Machine-learning estimates, not calculations

{"compound": "4H-SiC", "system": "Co(i) with charge +2", "method": "estimated r2SCAN", "migration barrier [eV]": 2.25}